PdBi4 (space group Im-3m), (211) surface by ML-DFT (PBEsol) → electron work function 4.08 eV
BaLa5SiSn4NO17 (space group Cm, #8), point defect V_O by ML-r2SCAN with HSE06 band edges (remark: further charges may be stable) → E(0/+1) - E_VBM 2.16 eV
Ni2HTeO6 (space group P1) by ML-r2SCAN+U → shear modulus μ 63 GPa
Ga2InN3 (space group Imm2, #44), point defect N_Ga by ML-r2SCAN with HSE06 band edges (remark: further charges may be stable) → E(−1/0) - E_VBM 1.82 eV
HfGaAs2 (space group Pnnm, #58) by ML-r2SCAN+rVV10 → estimated band gap E_g 0.00 eV
AlAs1−xPx (x = 0.5)/InxAl1−xP (x = 0.3125) interface grown on AlAs0.1875P0.8125(001) by ML-HSE06 + SOC (remark: this method failed a lab check) → valence band discontinuity ΔE_v (positive if higher in the first layer) 0.05 eV
LiY2MgAg2Pt2 (space group P-4m2, #115) by ML-r2SCAN+rVV10 → shear modulus μ 27.0 GPa
cubic CoAl(110) on cubic Bi2Sn2O7(110) by ML-r2SCAN+rVV10 (remark: this method failed a lab check) → work of interfacial separation 1.41 J/m2
Ta2AlC on Ge(110) by ML-r2SCAN with HSE06 band edges (remark: this method failed a lab check) → Schottky barrier height for electrons 0.36 eV
InTa4S8 (space group P63/mmc) by ML-HSE06 hybrid DFT → estimated band gap E_g 0.00 eV
tetragonal TiAl3(001)/cubic Rb2S(111) stack, lattice match 2 by ML-r2SCAN+rVV10 with HSE06 band edges (remark: this method failed a lab check) → Schottky barrier height for electrons 0.71 eV
Ba2MnZr2O7 (space group I4/mmm, #139) by ML-r2SCAN meta-GGA → effective mass (holes) 6.5 m0
hexagonal NiAs(10-10)/orthorhombic Ag2SeO4(001) stack by ML-r2SCAN+rVV10 with HSE06 band edges (remark: this method failed a lab check) → Schottky barrier height for electrons 0.53 eV
cubic Fe(110)/enargite Cu3AsS4(010) stack by ML-r2SCAN+rVV10 with HSE06 band edges (remark: this method failed a lab check) → Schottky barrier height for electrons 0.44 eV
MgFeSe2 (space group P-4m2), (111) surface by ML-r2SCAN+rVV10 → surface energy σ 0.65 J/m2
ordered In1.5Ga0.5N (space group P6_3/mmc, #194) by ML-DFT (PBEsol) → resistivity ρ at 300 K 27.8 uOhm cm
La2Fe7SnAs24 (space group I4/m, #87), neutral point defect V_As, at the As-rich extreme by ML-r2SCAN meta-GGA → formation energy E_f 1.44 eV
TaNiAs (space group I4mm, #107) by ML-r2SCAN meta-GGA → plasma energy 3.11 eV
orthorhombic InS(101)/cubic CdS(110) heterojunction by ML-r2SCAN+rVV10 with HSE06 band edges → valence band discontinuity ΔE_v (positive if higher in the film) 0.59 eV
Zn7Ge (space group Fm-3m, #225) by ML-DFT (PBEsol) → shear modulus μ 15.5 GPa
NaY2Al7C7 (space group P63/mmc), at 300 K by ML-r2SCAN meta-GGA → lattice thermal conductivity κ_l in the absence of isotopic disorder 13.3 W/(m·K)
CdS (space group P3_221, #154), point defect P_S, growth conditions giving the lowest defect formation energy by ML-r2SCAN+rVV10 with HSE06 band edges (remark: further charges may be stable) → E_form (E_F at midgap) 1.02 eV
SrCu2Nb2O8 (space group I-42d, #122) by ML-r2SCAN meta-GGA → shear modulus μ 44.5 GPa
Zr5RuPt4 (space group P4/mmm, #123) by ML-r2SCAN meta-GGA → estimated band gap E_g 0.00 eV
Pd3Al (space group P4/mmm, #123), (001)-oriented surface by ML-r2SCAN meta-GGA → electron work function 4.67 eV
a-Te78As14S8 by ML-r2SCAN+rVV10 (remark: a learned potential made the glass) → mass density 5.43 g/cm3
amorphous Cu68Al20W12 oxide by ML-r2SCAN meta-GGA (remark: a learned potential made the glass) → total dielectric constant (electronic + ionic) 12.2
Bi(0001) on Li-ended LiAlO2(101) (γ-LiAlO2 structure) by ML-r2SCAN+rVV10 (remark: this method failed a lab check) → work of separation (WoS) 0.25 J/m2
Li2SrSe2 (space group P-3m1) by ML-r2SCAN+rVV10, without spin-orbit coupling, averaged at 300 K, over all directions → direction-averaged hole mass 0.92 m0
ScCu4PdAl2 (space group P4/mmm, #123) by ML-r2SCAN meta-GGA → shear modulus μ 44.6 GPa
Li2MgSnS4 (space group C2), S on Li's site by ML-r2SCAN with HSE06 band edges (remark: further charges may be stable) → E(−1/0) - E_VBM 1.87 eV
CaB4S7 (space group Pmn21), Co on B's site, in the growth that favours it most by ML-r2SCAN with HSE06 band edges (remark: further charges may be stable) → E_form (E_F at midgap) 0.79 eV